Estimates, from a fitted model

Yb3CdSn5 -> ML-estimated elastic constant C12: 33.9 GPa